Surrogate-model predictions

Within estimated HSE06, the Na_In-Li_i pair in InGaZnO4 (space group P2/m) (an ordered alloy) is found to have a pair binding energy (Na_In(0) + Li_i(+1) → Na_In–Li_i(+1)) of 0.45 eV.